Estimated by a model fitted to DFT

corundum (alumina), pair made of the Li interstitial and a substitutional In impurity at the Al site
functional: estimated DFT-HSE06
binding energy (positive if bound) for In_Al^{0} + Li_i^{-} -> (In_Al–Li_i)^{-}: 1.79 eV

4H-silicon carbide, pair made of the Cl interstitial and a substitutional S impurity at the C site
functional: ML-DFT-HSE06
binding energy (positive if bound) for S_C^{+} + Cl_i^{-} -> (S_C–Cl_i)^{0}: 0.89 eV